Within ML-r2SCAN with HSE06 band edges, Hf3Ge2/SiGe (110) (remark: this method failed a lab check) is found to have an electron barrier height of 0.56 eV.
Within ML-DD-RSH-CAM, V_O in Rb3CoO2 (Pnma) (remark: further charges may be stable) is found to have a transition level ε(+/0) measured from the VBM of 2.13 eV.
Within ML-r2SCAN, MgSi(BO3)2 (R-3) (temperature: 300) is found to have an average LTC at room temperature excluding isotope scattering, from r2SCAN Boltzmann transport calculations of 26.7 W/m-K.
Ta22.2Sn7.4O70.4 glass was studied in ML-r2SCAN with HSE06's shift (remark: a learned potential made the glass; this method failed a lab check), where its estimated optical gap E_opt from Tauc extrapolation equals 4.47 eV.
Ca5Sn3O11 (P-1) was studied in ML-r2SCAN, where its electronic part of the relative permittivity (εel) equals 3.66.
Within ML-RPBE, a Sr2RhAs2(10-1) slab (C2/m) is found to have a nitrogen adsorption energy calculated with the RPBE functional of 0.68 eV.
Within ML-r2SCAN+rVV10, hexagonal Pt2B (0001) deposited on monoclinic CuAl (11-2) (remark: this method failed a lab check) is found to have an interface separation energy of 3.82 J m⁻².
V_O^{0} in Sm2YGa9O18 (P4/nnc) (O-rich conditions) was studied in ML-r2SCAN, where its E_f equals 4.49 eV.